These calculated values have been blurred a little, so none is exact

[approximate DFT-HSE06] rhombohedral perovskite lanthanum aluminium oxide, O vacancy neighboring Mg at the Al position: binding energy of the complex (energy cost of separating the pair) for (Mg_Al-V_O)⁺ from Mg_Al⁻ + V_O²⁺ = 0.56 eV
[approximate DFT-HSE06] wurtzite gallium mononitride, Ge at the Ga position neighboring Ca at the Ga position: binding energy of the complex (energy cost of separating the pair) for (Ca_Ga-Ge_Ga)⁰ from Ca_Ga⁻ + Ge_Ga⁺ = 0.53 eV
[approximate DFT-HSE06] wurtzite AlN (P63mc), B on Al's site next to Sc on Al's site: binding energy of the complex (energy cost of separating the pair) for (B_Al-Sc_Al)⁰ from B_Al⁰ + Sc_Al⁰ = 0.04 eV
[approximate DFT-HSE06] C-type yttrium sesquioxide, Ge at the Y position neighboring Ca at the Y position (remark: some electrons of Ca_Y–Ge_Y(-4) may be the host's own; some electrons of Ge_Y(-3) may be the host's own): binding energy of the complex (energy cost of separating the pair) for (Ca_Y-Ge_Y)⁴⁻ from Ca_Y⁻ + Ge_Y³⁻ = -0.44 eV
[approximate DFT-HSE06] c-elemental silicon, Zn substitutional neighboring a C substitutional: binding energy of the complex (energy cost of separating the pair) for (C_Si-Zn_Si)⁰ from C_Si⁰ + Zn_Si⁰ = 0.82 eV
[approximate DFT-HSE06] indium gallium zinc oxide (P2/m, No. 10), N at the O position neighboring Li at the Zn position, modeled as an ordered alloy (remark: the host may rearrange around Li_Zn–N_O(+6); Li_Zn–N_O(+6) may not be converged; N_O(+5) may not be converged): binding energy of the complex (energy cost of separating the pair) for (Li_Zn-N_O)⁶⁺ from Li_Zn⁺ + N_O⁵⁺ = 1.29 eV
[approximate DFT-HSE06] monoclinic HfO2 (P21/c), vacancy of O next to a vacancy of O: binding energy of the complex (energy cost of separating the pair) for (V_O-V_O)⁺ from V_O⁰ + V_O⁺ = -0.09 eV
[approximate DFT-HSE06] CuAu-type GaInAs2, Sn at the In position neighboring Si at the In position, modeled as an ordered alloy: binding energy of the complex (energy cost of separating the pair) for neutral pair from neutral constituents = -0.64 eV